| compound | space group | theory | result |
|---|---|---|---|
| Ba2Cu6InAs | R-3m | ML-r2SCAN | ωp,min 2.31 eV |
| CaZnNH | P3m1 | ML-r2SCAN | volume per atom 12.3 Å³ per atom |
| Ta12Nb5AlIn3Ni6 | P4mm | ML-r2SCAN | imaginary part of the dielectric constant due to interband transitions at 0.5 eV 81 |
| Ni2Fe3RhO8 | C2/m | ML-r2SCAN+U | elastic stiffness C44 73.9 GPa |
| CsYGeI6 | P312 | ML-r2SCAN+rVV10 | energy separation between the two highest valence bands 0.459 eV |
| In2Fe3Co4Pd9 | P4/mmm | ML-r2SCAN | FM stabilisation energy against the most favourable competing order 11 meV per magnetic atom |
| Ba3InP3 | Cmce | ML-r2SCAN+rVV10 shifted to the HSE06 gap | optical birefringence at 589 nm 0.241 |
| BaCaMgAg | F-43m | ML-r2SCAN | Q_LSP (−ε′/ε″) at 633 nm 0.14 |